Task: estimate the ML-r2SCAN+rVV10 with HSE06 band edges result for tetragonal Y₂BiO₂(001) on monoclinic Bi₂O₃(101̄) (remark: this method failed a lab check).
Answer: ΦBn 0.77 eV

Task: estimate the ML-r2SCAN+rVV10 with HSE06 band edges result for Pm-3m TiRe(100) on Immm Li2PdO2(011) (remark: this method failed a lab check).
Answer: ΦBn 1.10 eV

Task: estimate the ML-r2SCAN+rVV10 with HSE06 band edges result for cubic CoSi₂(110) on zircon-type HfSiO₄(100) (remark: this method failed a lab check).
Answer: ΦBn 2.53 eV

Task: estimate the ML-r2SCAN+rVV10 with HSE06 band edges result for CsCl-type TbMg(100) on orthorhombic OsAs₂(101) (remark: this method failed a lab check; 4f levels left out).
Answer: ΦBn 0.72 eV

Task: estimate the ML-r2SCAN+rVV10 with HSE06 band edges result for cubic NiAl(111) on rhombohedral SrCN₂(112̄0) (remark: this method failed a lab check).
Answer: ΦBn 1.57 eV

Q: What does ML-r2SCAN+rVV10 with HSE06 band edges give for Pm-3m AuZn(111) on P41212 SiO2(101) (remark: this method failed a lab check)?
A: The ΦBn is 3.32 eV.

Task: estimate the ML-r2SCAN+rVV10 with HSE06 band edges result for tetragonal Hf₅Te₄(100) on cubic ZnSe(110) (remark: this method failed a lab check).
Answer: ΦBn 0.39 eV

Q: What does ML-r2SCAN+rVV10 with HSE06 band edges give for Pm-3m ScAl3(111) on Fm-3m ZrO2(111) (remark: this method failed a lab check)?
A: The ΦBn is 0.95 eV.

Task: estimate the ML-r2SCAN+rVV10 with HSE06 band edges result for fcc Cu(100) on palmierite-type Sr₃V₂O₈(0001) (remark: this method failed a lab check).
Answer: ΦBn 1.63 eV

Q: What does ML-r2SCAN+rVV10 with HSE06 band edges give for Pnma TiSi(110) on R-3c LaAlO3(10-11), fit 3 (remark: this method failed a lab check)?
A: The ΦBn is 1.15 eV.

Task: estimate the ML-r2SCAN+rVV10 with HSE06 band edges result for P-6m2 WC(11-20) on Fm-3m PbS(100) (remark: this method failed a lab check).
Answer: ΦBn -0.05 eV

Task: estimate the ML-r2SCAN+rVV10 with HSE06 band edges result for cubic LaPt₂(110) on orthorhombic Si₂N₂O(100) (remark: this method failed a lab check).
Answer: ΦBn 3.59 eV

Q: What does ML-r2SCAN+rVV10 with HSE06 band edges give for tetragonal TiAl₃(112) on orthorhombic MgTe₂O₅(010) (remark: this method failed a lab check)?
A: The ΦBn is 1.63 eV.

Task: estimate the ML-r2SCAN+rVV10 with HSE06 band edges result for monoclinic Cu₆Sn₅(100) on cubic NaBr(110), lattice match 2 (remark: this method failed a lab check).
Answer: ΦBn 2.20 eV

Task: estimate the ML-r2SCAN+rVV10 with HSE06 band edges result for Fm-3m Ag(100) on I-42d CuAlTe2(110) (remark: this method failed a lab check).
Answer: ΦBn 1.38 eV

Task: estimate the ML-r2SCAN+rVV10 with HSE06 band edges result for Fm-3m ScAs(100) on Pm-3m KZnF3(100) (remark: this method failed a lab check).
Answer: ΦBn 1.47 eV